# Estimates from a network trained on simulations for known or invented materials

amorphous P0.7Mg0.3O2.05 on monolayer MoS2 by ML-r2SCAN with hybrid band edges (remark: a learned potential made the glass; this method failed a lab check) -> E<sub>c</sub>(P<sub>0.7</sub>Mg<sub>0.3</sub>O<sub>2.05</sub>) - E<sub>c</sub>(MoS<sub>2</sub>) 3.16 eV
a-HoN<sub>2</sub> gate dielectric on InAlAs<sub>2</sub> by ML-r2SCAN with hybrid band edges (remark: a learned potential made the glass; this method failed a lab check; 4f levels left out) -> E<sub>c</sub>(HoN<sub>2</sub>) - E<sub>c</sub>(InAlAs<sub>2</sub>) 0.53 eV
a-SrO gate dielectric on Ge by ML-r2SCAN with hybrid band edges (remark: a learned potential made the glass; this method failed a lab check) -> E<sub>c</sub>(SrO) - E<sub>c</sub>(Ge) 1.66 eV
a-Si<sub>0.6</sub>Sr<sub>0.4</sub>O<sub>0.97</sub>N<sub>0.42</sub> gate dielectric on SiGe by ML-r2SCAN with hybrid band edges (remark: a learned potential made the glass; this method failed a lab check) -> E<sub>c</sub>(Si<sub>0.6</sub>Sr<sub>0.4</sub>O<sub>0.97</sub>N<sub>0.42</sub>) - E<sub>c</sub>(SiGe) 2.30 eV
a-Lu<sub>0.6</sub>Si<sub>0.4</sub>O<sub>1.24</sub>N<sub>0.31</sub> gate dielectric on 4H-SiC by ML-r2SCAN with hybrid band edges (remark: a learned potential made the glass; this method failed a lab check) -> E<sub>c</sub>(Lu<sub>0.6</sub>Si<sub>0.4</sub>O<sub>1.24</sub>N<sub>0.31</sub>) - E<sub>c</sub>(4H-SiC) 1.07 eV
amorphous Ge0.7Y0.3O1.85 on monolayer MoSe2 by ML-r2SCAN with hybrid band edges (remark: a learned potential made the glass; this method failed a lab check) -> E<sub>c</sub>(Ge<sub>0.7</sub>Y<sub>0.3</sub>O<sub>1.85</sub>) - E<sub>c</sub>(MoSe<sub>2</sub>) 0.72 eV
a-Zn<sub>2</sub>Sc<sub>2</sub>O<sub>5</sub> gate dielectric on monolayer WS<sub>2</sub> by ML-r2SCAN with hybrid band edges (remark: a learned potential made the glass; this method failed a lab check) -> E<sub>c</sub>(Zn<sub>2</sub>Sc<sub>2</sub>O<sub>5</sub>) - E<sub>c</sub>(WS<sub>2</sub>) 1.58 eV
amorphous Al0.9Dy0.1O1.5 on GaN by ML-r2SCAN with hybrid band edges (remark: a learned potential made the glass; this method failed a lab check; 4f levels left out) -> E<sub>c</sub>(Al<sub>0.9</sub>Dy<sub>0.1</sub>O<sub>1.5</sub>) - E<sub>c</sub>(GaN) 2.45 eV
a-Al<sub>0.8</sub>Si<sub>0.2</sub>O<sub>1.37</sub>N<sub>0.15</sub> gate dielectric on In<sub>2</sub>AsP by ML-r2SCAN with hybrid band edges (remark: a learned potential made the glass; this method failed a lab check) -> E<sub>c</sub>(Al<sub>0.8</sub>Si<sub>0.2</sub>O<sub>1.37</sub>N<sub>0.15</sub>) - E<sub>c</sub>(In<sub>2</sub>AsP) 3.43 eV
a-Y<sub>0.7</sub>Lu<sub>0.3</sub>O<sub>1.41</sub>Br<sub>0.16</sub> gate dielectric on Si by ML-r2SCAN with hybrid band edges (remark: a learned potential made the glass; this method failed a lab check) -> E<sub>c</sub>(Y<sub>0.7</sub>Lu<sub>0.3</sub>O<sub>1.41</sub>Br<sub>0.16</sub>) - E<sub>c</sub>(Si) 1.62 eV
amorphous Sm2O3 on 3C-SiC by ML-r2SCAN with hybrid band edges (remark: a learned potential made the glass; this method failed a lab check; 4f levels left out) -> E<sub>c</sub>(Sm<sub>2</sub>O<sub>3</sub>) - E<sub>c</sub>(3C-SiC) 2.46 eV
a-Y<sub>0.9</sub>Hf<sub>0.1</sub>O<sub>1.55</sub> gate dielectric on SiGe by ML-r2SCAN with hybrid band edges (remark: a learned potential made the glass; this method failed a lab check) -> E<sub>c</sub>(Y<sub>0.9</sub>Hf<sub>0.1</sub>O<sub>1.55</sub>) - E<sub>c</sub>(SiGe) 1.96 eV